Estimated by a model fitted to DFT

Within ML-HSE06, Re occupying one Ga site immediately neighbouring Zn occupying one Ga site in β-Ga2O3 [C2/m] (remark: shallow levels aren't counted) is found to have a location of ε(0/-1) above the valence band edge of 4.02 eV. The first-neighbour pair formed by As substituting for O and the Ti-on-Zr substitution in monoclinic ZrO2 [P21/c] was studied in ML-HSE06, where its charge-neutral pair binding energy equals 0.75 eV. A nearest-neighbor pair of the hafnium vacancy and sodium at a hafnium site in m-HfO2 was studied in ML-HSE06 (remark: shallow levels aren't counted), where its depth of the -1/-3 level below the CBM equals 3.81 eV. Zn on the Si sublattice and one Si atom in an interstitial position on neighbouring sites in 4H-SiC was studied in surrogate HSE06, where its pair binding energy for a Fermi level at mid-gap equals 3.21 eV. Within ML-HSE06, Ge on Ga's site next to Sb on Ga's site in wurtzite GaN [P63mc] is found to have a pair binding energy for a Fermi level at mid-gap of -0.89 eV. Within ML-estimated HSE06, Sr in place of one Zr atom beside Al in place of one Zr atom in HfZrO4 [Pc] (an ordered alloy) is found to have a binding energy of the complex formed via Al_Zr(-1) + Sr_Zr(0) → Al_Zr–Sr_Zr(-1) of 1.37 eV. Within ML-estimated HSE06, a complex of Ag on the Al site and an extra, interstitial K atom in θ-Al2O3 [C2/m] (remark: shallow levels aren't counted) is found to have a position of the +1/0 level above the VBM of 0.89 eV. The first-neighbour pair formed by the Al monovacancy and the Al monovacancy in w-AlN was studied in surrogate HSE06, where its pair binding energy at total charge -2 equals 0.53 eV.